| Compound | Space group | System | Functional | Result |
|---|---|---|---|---|
| CsPbF3(100) [Pm-3m] with a MgF2(100) [P4_2/mnm] overlayer, coincidence cell 3 | - | - | ML-r²SCAN+rVV10 | shortest distance across 2.00 Å |
| C8H14O12Sr2 | P21/c | - | ML-r²SCAN+rVV10 and r²SCAN | strongest infrared line's intensity 3225 km/mol |
| Ba2Ag2Pt2Au9 | P3m1 | - | ML-r2SCAN | colour CIELAB (L*) 77.4 |
| monoclinic RhPtCu3 | C2/m | - | ML-r2SCAN | volume 12.8 Å³/atom |
| orthorhombic CaHoPd2Al4 | Amm2 | - | ML-r2SCAN | elastic constant (C33) 119 GPa |
| triclinic Ba3Ca4CuAs8O28 | P-1 | - | ML-r²SCAN shifted to the HSE06 gap | refractive index at long wavelengths 1.68 |
| monoclinic Mn10H16ClCuN4S2 | C2/c | - | ML-r²SCAN+rVV10 | hole density of states mass 7.4 m_e |
| Ta2Ga3B4 | P21/c | - | ML-r2SCAN | width of hyperbolic range 0.000 eV |
| GdS2 | P21/c | at 300 K | ML-r2SCAN | lattice thermal conductivity 2.70 W/(m K) |
| Ba2Bi2O5 | P21/m | at 300 K | ML-r²SCAN+U | frequency below which heat is carried (90%) 149 cm-1 |
| tetragonal BiAlSn2Te4 | I-4m2 | - | ML-r²SCAN+rVV10 | reflectance (650 nm) 62.6 % |
| NdSi2Ir2Rh | P1 | - | ML-r2SCAN | Poisson ratio 0.286 |